Predictions of a model fitted to DFT for known or invented materials (not calculations).

Q: What does ML-r2SCAN meta-GGA give for monoclinic KCa2Hf4N7 in P21/c?
A: The ΔEf is -1.69 eV/atom.

Q: What does ML-r2SCAN meta-GGA give for MgLaSc3FeSn2 in P4/mmm?
A: The ΔEf is -0.48 eV/atom.

Q: What does ML-r2SCAN+U+rVV10 give for Cs3Mn2Br2Cl5 in I4/mmm?
A: The ΔEf is -1.96 eV/atom.

Q: What does ML-r2SCAN+U+rVV10 give for monoclinic KFeHfO4 in P21?
A: The ΔEf is -2.66 eV/atom.

Task: estimate the ML-r2SCAN meta-GGA result for monoclinic Sn8Ga2Al in C2/m.
Answer: ΔEf 0.11 eV/atom

Q: What does ML-r2SCAN meta-GGA give for hexagonal CaSmHf3N5 in P63mc?
A: The ΔEf is -1.84 eV/atom.

Q: What does ML-r2SCAN meta-GGA give for hexagonal YPb2Al3 in P6/mmm?
A: The ΔEf is -0.13 eV/atom.

Q: What does ML-r2SCAN meta-GGA give for triclinic Al2In2Te5PdSe4 in P-1?
A: The ΔEf is -0.57 eV/atom.